Surrogate-model predictions

ML-r2SCAN+rVV10 gives orthorhombic BiInO<sub>3</sub> (010) grown on orthorhombic CrSBr (001) a work of separation of 0.32 J/m².
ML-r2SCAN+rVV10 gives cubic NdB<sub>6</sub> (111) grown on α-CdP<sub>2</sub> (110) (remark: this method failed a lab check: work of separation) a work of separation of 0.9 J/m².
ML-r2SCAN+rVV10 predicts that orthorhombic ScAlN<sub>2</sub> (010) [wurtzite (10-10)] grown on rhombohedral CsGeI<sub>3</sub> (11-20) has a work of separation of 1.36 J/m².
ML-r2SCAN+rVV10 predicts that cubic SrHg (111) grown on cubic LaRh<sub>2</sub> (111) has a work of separation of 2.2 J/m².
ML-r2SCAN+rVV10 gives Pm-3m HoRh(100) on P4/nbm BaAl2Te4(100) (remark: this method failed a lab check: work of separation) a work of separation of 1.81 J/m².
ML-r2SCAN+rVV10 gives pyrochlore Bi<sub>2</sub>Ir<sub>2</sub>O<sub>7</sub> (110) grown on pyrochlore Lu<sub>2</sub>Sn<sub>2</sub>O<sub>7</sub> (110) (remark: this method failed a lab check: work of separation) a work of separation of 2.68 J/m².
ML-r2SCAN+rVV10 gives bcc Mo (110) grown on trigonal Ti<sub>6</sub>O (10-10) a work of separation of 4.38 J/m².
ML-r2SCAN+rVV10 predicts that I41/amd TiO2(101) on I41/a BaMoO4(101) has a work of separation of 0.91 J/m².